A fitted model's guesses:

At the ML-r2SCAN+rVV10 with HSE06 band edges level, tetragonal MgGeAs2(100) on top of rhombohedral ZnTiO3(0001) shows a valence band step from the substrate to the film of 3.1 eV.
According to ML-r2SCAN meta-GGA, a neutral gallium monovacancy in Heusler Co2VGa (Ga-rich regime) has an energy of formation of 3.4 eV.
According to ML-r2SCAN+rVV10, Al2SnTe [Cmcm, no. 63] has a shear modulus μ of 22 GPa.
At the ML-r2SCAN+rVV10 level, Ca6SiSe2 [Pcca, no. 54] shows a free-carrier plasma frequency of 1.3 eV.
At the ML-r2SCAN meta-GGA level, glassy Ta0.46Si0.29Zr0.25O2.23 (remark: a learned potential made the glass) shows a low-frequency dielectric constant of 13.
According to ML-DD-r2SCANH, InGaCo2SiPt [C2, no. 5] has a predicted VBM–CBM gap of 0.4 eV.
At the ML-r2SCAN+rVV10 level, Ba4SI3 [R-3m] shows a free-carrier plasma frequency of 3.0 eV.
At the ML-r2SCAN meta-GGA level, the (111) surface of YMn2Al2C [P4/mmm] shows a work function Φ of 4.1 eV.